ML-r2SCAN+rVV10 gives pentatungsten trisilicide (100) on a copper gallium oxide (01-12) substrate (remark: this method failed a lab check) a work per unit area to separate the interface into two free surfaces of 1.6 J/m^2.

ML-DD-RSH-CAM gives Dy on Cd's site in AgCd2GaS4 (I-42m) (remark: further charges may be stable; 4f levels left out) an E(+/0) - E_VBM of 2.6 eV.

ML-r2SCAN gives the (001) YOCl surface (P4/nmm, No. 129) (from the bulk band edges) a valence band maximum below the vacuum level of 7.8 eV.

ML-r2SCAN+rVV10 gives K3InGa2F10 (P4/mmm) a B0 of 52 GPa.